Surrogate-model predictions for materials that may not exist

CeTh2O6 (space group P-3m1), Th_i by ML-hybrid DFT (HSE06) (remark: further charges may be stable) => (0/-1) charge transition level above the VBM 3.50 eV
C13H16ClN3Se2Cr (space group P-1) by ML-r2SCAN+rVV10 => formation energy from the elements -0.11 eV per atom
In0.4375Al0.125Ga0.4375P/In0.3125Al0.6875As0.25P0.75, coherently strained to (110)-oriented GaAs by ML-HSE06+SOC (remark: this method failed a lab check) => hole barrier from the first layer into the second layer 0.12 eV
Ba5Zn3 (space group I4/mcm), (112) surface by ML-DFT (r2SCAN) => workfunction 2.23 eV
Sr21YNi2Pt11 (space group I4/mmm), (101) surface by ML-DFT (r2SCAN) => workfunction 2.57 eV
Ca3Y3BiPd3 (space group Pm-3m), (100) surface by ML-r2SCAN+rVV10 => γ_surf 0.88 J/m^2
MgS0.4375Se0.5625/Ge, coherently strained to (001)-oriented AlP0.1875Sb0.8125 by ML-HSE06+SOC (remark: this method failed a lab check) => electron barrier from the first layer into the second layer -0.91 eV
HfPd5Al4 (space group P4/mmm), (102) surface plane by ML-DFT (r2SCAN) => workfunction 4.53 eV
TaRhZn (space group P4/nmm) by ML-r2SCAN+rVV10 => modulus of rigidity 71 GPa
Rb2MnBr6 (space group Fm-3m) by ML-r2SCAN+U+rVV10 (remark: without LO-TO splitting) => highest phonon wavenumber at q = 0 (without LO–TO splitting) 251 cm⁻¹
RuGa3 (space group Pmmn), (012) surface plane by ML-DFT (r2SCAN) => workfunction 4.42 eV
hexagonal GaN(11-20) grown on orthorhombic Ta3N5(001) by ML-r2SCAN+rVV10 with HSE06 band edges => hole barrier from the film into the substrate -0.01 eV